Estimated by a model fitted to DFT

Within estimated r²SCAN+rVV10, SiO$_{2}$ (10$\bar{1}$1) (P3$_{2}$21) covered by IrAs$_{3}$ (110) (Im$\bar{3}$) is found to have a work per unit area to separate the interface into two free surfaces of 1.4 J m⁻².
R-3m Bi4Se3(0001) on C2/c BeP2(110) was studied in estimated r²SCAN+rVV10 (remark: this method failed a lab check: work of separation), where its work per unit area to separate the interface into two free surfaces equals 0.3 J m⁻².
YNi$_{2}$ (100) (Fd$\bar{3}$m) covered by Hf$_{3}$Si$_{2}$ (100) (P4/mbm) was studied in estimated r²SCAN+rVV10, where its work per unit area to separate the interface into two free surfaces equals 4 J m⁻².
Within estimated r²SCAN+rVV10, YPt$_{3}$ (111) (Pm$\bar{3}$m) covered by VNi$_{3}$ (112) (I4/mmm) is found to have a work per unit area to separate the interface into two free surfaces of 4.1 J m⁻².
the Li (110)/WC-ended W$_{2}$C (110) interface was studied in estimated r²SCAN+rVV10 (remark: this method has passed no lab check, and failed one on pairs that react), where its reversible work per unit area to separate the interface into two free surfaces equals 2.7 J m⁻².
Within estimated r²SCAN+rVV10, HfRu (110) (Pm$\bar{3}$m) covered by Co (100) (Fm$\bar{3}$m) is found to have a work per unit area to separate the interface into two free surfaces of 4.3 J m⁻².
Pm-3m LaSn3(110) on P-4m2 AlInAs2(100) [zincblende (110)] was studied in estimated r²SCAN+rVV10 (remark: this method failed a lab check: work of separation), where its work per unit area to separate the interface into two free surfaces equals 1 J m⁻².
Sn (110) (I4$_{1}$/amd) covered by Co$_{2}$AlSi$_{2}$ (11$\bar{2}$0) (P$\bar{3}$m1) was studied in estimated r²SCAN+rVV10, where its work per unit area to separate the interface into two free surfaces equals 1.8 J m⁻².
BaNb$_{4}$O$_{6}$ (100) (P4/mmm) covered by SrTl (110) (Pm$\bar{3}$m) was studied in estimated r²SCAN+rVV10, where its work per unit area to separate the interface into two free surfaces equals 1.8 J m⁻².
AgAlS$_{2}$ (110) (I$\bar{4}$2d) covered by Cu$_{2}$HgGeS$_{4}$ (110) (I$\bar{4}$2m) was studied in estimated r²SCAN+rVV10, where its work per unit area to separate the interface into two free surfaces equals 1 J m⁻².
Pnma TiB(210) on P63/mmc Tc(0001) was studied in estimated r²SCAN+rVV10, where its work per unit area to separate the interface into two free surfaces equals 5.5 J m⁻².
Within estimated r²SCAN+rVV10, ScAl$_{3}$ (110) (Pm$\bar{3}$m) covered by TaN (10$\bar{1}$0) (P$\bar{6}$m2) is found to have a work per unit area to separate the interface into two free surfaces of 2.6 J m⁻².
Within estimated r²SCAN+rVV10, Fm-3m Ir(110) on I-42d AgInS2(110) (remark: this method failed a lab check: work of separation) is found to have a work per unit area to separate the interface into two free surfaces of 2.4 J m⁻².
Li (110) (Im$\bar{3}$m) covered by TaN (11$\bar{2}$0) (P$\bar{6}$2m) was studied in estimated r²SCAN+rVV10, where its work per unit area to separate the interface into two free surfaces equals 2.7 J m⁻².
ZnCr$_{2}$O$_{4}$ (100) (Fd$\bar{3}$m) covered by CuAu$_{3}$ (100) (Pm$\bar{3}$m) was studied in estimated r²SCAN+rVV10 (remark: this method failed a lab check: work of separation), where its work per unit area to separate the interface into two free surfaces equals 2 J m⁻².
Within estimated r²SCAN+rVV10, Li (100) (Im$\bar{3}$m) covered by Al (111) (Fm$\bar{3}$m) is found to have a work per unit area to separate the interface into two free surfaces of 1.3 J m⁻².
KAlF$_{4}$ (102) (P4/mbm) covered by HfO$_{2}$ (011) (Pbca) was studied in estimated r²SCAN+rVV10, where its work per unit area to separate the interface into two free surfaces equals 0.8 J m⁻².
NbPd$_{3}$ (112) (I4/mmm) covered by Mg (10$\bar{1}$1) (P6$_{3}$/mmc) was studied in estimated r²SCAN+rVV10, where its work per unit area to separate the interface into two free surfaces equals 2.9 J m⁻².
Sb$_{2}$S$_{3}$ (100) (Pnma) covered by TaRu (101) (P4/mmm) was studied in estimated r²SCAN+rVV10 (remark: this method failed a lab check: work of separation), where its work per unit area to separate the interface into two free surfaces equals 2.9 J m⁻².
Ta$_{2}$Se$_{3}$ (10$\bar{1}$) (P2$_{1}$/m) covered by Au (100) (Fm$\bar{3}$m) was studied in estimated r²SCAN+rVV10, where its work per unit area to separate the interface into two free surfaces equals 0.9 J m⁻².
TaIrTe$_{4}$ (001) (Pmn2$_{1}$) covered by Pd$_{2}$Si (0001) (P$\bar{6}$2m) was studied in estimated r²SCAN+rVV10, where its work per unit area to separate the interface into two free surfaces equals 1.2 J m⁻².
Pm-3m LaMg(100) on Fm-3m LaSb(100) was studied in estimated r²SCAN+rVV10, where its work per unit area to separate the interface into two free surfaces equals 1.2 J m⁻².
Within estimated r²SCAN+rVV10, SrS$_{2}$ (001) (I4/mcm) covered by ScPdSb (100) (F$\bar{4}$3m) is found to have a work per unit area to separate the interface into two free surfaces of 2.5 J m⁻².
Within estimated r²SCAN+rVV10, AlAsO$_{4}$ (10$\bar{1}$2) (P3$_{1}$21) covered by CaO (100) (Fm$\bar{3}$m) is found to have a work per unit area to separate the interface into two free surfaces of 1.6 J m⁻².